According to ML-r²SCAN, La2UO6 [P4_2/mnm, #136] has a bulk modulus of 131 GPa.
At the ML-r²SCAN level, a-Al2O3 covered by largely disordered MgSr, with 2 O/nm² at the interface (remark: a learned potential made the glass) shows a rigid work of separation of 2.78 J m-2.
According to ML-HSE06 + spin-orbit coupling, the junction between Si0.125Ge0.875 and Cd0.125Mg0.875S0.625Se0.375, pseudomorphic on Ge(110) (remark: this method failed a lab check) has a valence-band offset (Si0.125Ge0.875 minus Cd0.125Mg0.875S0.625Se0.375) of 2.43 eV.
At the ML-r2SCAN+rVV10 level, C5H11NTe5At [P-1, #2] shows a bulk modulus of 13.1 GPa.
According to ML-r2SCAN+rVV10, a-(In2O3)0.626(MgO)0.374 (remark: a learned potential made the glass) has a Young's modulus E of 113 GPa.
According to ML-G0W0 with spin-orbit coupling, Ca2Nd2SCl2O7 [Ibam] (remark: 4f levels left out) has an estimated band gap Eg of 6.92 eV.
According to ML-r2SCAN+U, BiTiF5 [C2/c, #15] has an electron effective mass m* of 2.42 m₀.
According to ML-r2SCAN+rVV10, the Sn(100)/ML GaTe junction has an unrelaxed W_sep of 0.32 J m-2.
At the ML-r²SCAN level, VIr5Zn [P4/mmm, #123] shows a bulk modulus of 287 GPa.
At the ML-r²SCAN level, MoRu4Al3 [Im-3m] shows a bulk modulus of 246 GPa.
At the ML-HSE06 level, a CuCd2AsS4(310) slab [P2_1/m, #11] (from the bulk band edges) shows an ionization potential of 5.68 eV.
According to ML-r2SCAN+rVV10, SnSb4Te7 [P2_1/m, #11] has a hole mass of 0.260 m₀.
At the ML-r2SCAN+D4 level, a SbSF(100) slab [P2_12_12_1, #19] shows a surface energy γ of 0.20 J m-2.
At the ML-r²SCAN level, largely disordered NiZr on amorphous HfO2 (remark: a learned potential made the glass; this method failed a lab check) shows an effective workfunction Φ_eff of 3.61 eV.
At the ML-r2SCAN+rVV10 level, a-(Y2O3)0.493(HfO2)0.507 (remark: a learned potential made the glass) shows a density (d) of 6.65 g/cm^3.
According to ML-r2SCAN+D3, a-Si20Te22Se58 (at.%) (remark: a learned potential made the glass) has an estimated Eg excluding tail states of 1.57 eV.
At the ML-r²SCAN level, Zn and Se on each other's sites in Y6ZnSe3S2 [C2/m, #12] (charge: 0) shows a site-exchange energy for two neighboring atoms of 1.81 eV.
According to ML-r²SCAN, a CaGaSb2(010) slab [Cm, #8] has a surface energy γ of 0.49 J m-2.
At the ML-r²SCAN level, Rb3V(O2)4 [I-42m] shows an ε(0) of 8.2.
According to ML-r²SCAN, a neutral O vacancy (V_O) in BaLa2BC2O [Cmcm, #63] (O-rich) has a formation energy E_f of 6.50 eV.
According to ML-r²SCAN, a RaTi4O9(001) slab [Pmmn, #59] (from the bulk band edges) has an ionization potential of 7.36 eV.
According to ML-r²SCAN, the (001) surface of Ti2PtP5 [Pnma] has a work function φ of 5.05 eV.
According to ML-r²SCAN, crystalline Ti3ZrN4 on amorphous ZrO2 (remark: a learned potential made the glass; this method failed a lab check) has an effective workfunction Φ_eff of 3.60 eV.
According to ML-r2SCAN with HSE06 band edges, the interface between ReO3 and SiGe(001) (remark: this method failed a lab check) has an electron Schottky barrier of 0.76 eV.